# Estimates from a network trained on simulations for possibly hypothetical materials

At the ML-r2SCAN+U level, Mg2Sc2MnNi5O14 (P21/c) (at 300 K) shows a phonon frequency below which 90% of the heat is carried of 201 cm^-1.
According to ML-r2SCAN+rVV10, orthorhombic LiSe₃Br (Pmna) (for T = 300 K) has a phonon frequency below which 90% of the heat is carried of 82 cm^-1.
At the ML-r2SCAN+U level, rhombohedral TmOCl (R3̄m) (for T = 300 K) shows a phonon frequency below which 90% of the heat is carried of 143 cm^-1.
At the ML-DFT-r2SCAN level, orthorhombic YMgAlS₄ (Imma) (for T = 300 K) shows a phonon frequency below which 90% of the heat is carried of 144 cm^-1.
According to ML-r2SCAN+rVV10, GeSeS (P21/c) (at 300 K) has a phonon frequency below which 90% of the heat is carried of 110 cm^-1.
According to ML-DFT-r2SCAN, monoclinic Ce₂RhTiO₆ (P2₁/c) (for T = 300 K) has a phonon frequency below which 90% of the heat is carried of 189 cm^-1.
According to ML-DFT-r2SCAN, tetragonal ScTaO₄ (I4₁/a) (for T = 300 K) has a phonon frequency below which 90% of the heat is carried of 439 cm^-1.
According to ML-DFT-r2SCAN, orthorhombic CsNa₂AlO₃ (Pmmn) (for T = 300 K) has a phonon frequency below which 90% of the heat is carried of 318 cm^-1.
According to ML-r2SCAN+U, monoclinic ZrSc₉V₃Cu₃O₂₂ (C2/c) (for T = 300 K) has a phonon frequency below which 90% of the heat is carried of 232 cm^-1.
According to ML-r2SCAN+U, rhombohedral Fe₁₅ScO₂₄ (R3̄) (for T = 300 K) has a phonon frequency below which 90% of the heat is carried of 173 cm^-1.
At the ML-DFT-r2SCAN level, monoclinic La₁₃Ce₃O₂₄ (C2) (for T = 300 K) shows a phonon frequency below which 90% of the heat is carried of 101 cm^-1.
At the ML-DFT-r2SCAN level, monoclinic ordered YHf₁.₅Zr₁.₅AlN₆ (C2/m) (for T = 300 K) shows a phonon frequency below which 90% of the heat is carried of 231 cm^-1.
According to ML-DFT-r2SCAN, LuAgGe (F-43m) (at 300 K) has a phonon frequency below which 90% of the heat is carried of 78 cm^-1.
At the ML-DFT-r2SCAN level, monoclinic K₄Sr₃O₅ (C2/c) (for T = 300 K) shows a phonon frequency below which 90% of the heat is carried of 165 cm^-1.
According to ML-DFT-r2SCAN, trigonal Li₁₇Zr₉N₁₇ (P3m1) (for T = 300 K) has a phonon frequency below which 90% of the heat is carried of 216 cm^-1.